Surrogate-model predictions

We ran surrogate r2SCAN+rVV10 on a Mo2N(101)/LaP(100) stack (remark: this method failed a lab check: work of separation) and found that its work of separation per unit area is 3.1 J/m^2.

We ran surrogate r2SCAN+rVV10 on a CuAu(101)/ZrSiO4(110) stack (remark: this method failed a lab check: work of separation) and found that its work of separation per unit area is 0.9 J/m^2.

We ran surrogate r2SCAN+rVV10 on a TbMg(100)/NdCd(100) stack and found that its work of separation per unit area is 2.5 J/m^2.

We ran surrogate r2SCAN+rVV10 on a Hf3AlN(001)/Ba5Nb4O15(0001) stack (remark: this method failed a lab check: work of separation) and found that its work of separation per unit area is 1.4 J/m^2.

When a Cu3Ge(001)/LaZn5(10-10) stack is calculated with surrogate r2SCAN+rVV10, the work of separation per unit area is 2.9 J/m^2.

We ran surrogate r2SCAN+rVV10 on Pm-3m TmIn3(110) on R-3c Ni3C(01-12) and found that its work of separation per unit area is 3.5 J/m^2.

When a Nb3Si2(110)/Rb2ZnCl4(001) stack is calculated with surrogate r2SCAN+rVV10 (remark: this method failed a lab check: work of separation), the work of separation per unit area is 0.8 J/m^2.

When a HfSi2(001)/PbCl2(001) stack is calculated with surrogate r2SCAN+rVV10 (remark: this method failed a lab check: work of separation), the work of separation per unit area is 0.9 J/m^2.